Surrogate-model predictions

Bi2O2Se (103) (I4/mmm) with a SrCN2 (01-12) (R-3m) overlayer was studied in surrogate r²SCAN+rVV10, where its work of separation equals 0.69 J/m^2.